Crystal	Symmetry	Functional	Electronic permittivity
LaScO3	R3c	ML-PBE0	4.32